Predictions of a model fitted to DFT for materials that may not exist:

We ran ML-r2SCAN meta-GGA on MnRuIrGa (F-43m) and found that its C44 is 155 GPa.

We ran ML-r2SCAN meta-GGA on AgCd₂InS₄ (I-42m) and found that its in-plane electron effective mass m*_ab is 0.16 mₑ.

We ran ML-r2SCAN meta-GGA on MgSc₂Ga (Fm-3m) and found that its reflectance (λ = 650 nm) is 58 %.

We ran ML-r2SCAN meta-GGA on Ti₈Al₂Cd₆Ru₇ (Cmmm) and found that its spin-orbit-corrected cohesive energy E_coh is 4.5 eV/atom.